Estimated by a model fitted to DFT

polar orthorhombic HfO2 (Pca21), Si_O-H_i pair; ML-estimated HSE06 (remark: shallow levels aren't counted); transition level above valence band (+1/-1): 3.14 eV
HfZrO4 (Pc), Ca replacing a Hf atom next to substitutional P on the Hf sublattice, an ordered alloy; ML-estimated HSE06 (remark: shallow levels aren't counted); transition level for -1/-3 relative to the VBM: 4.59 eV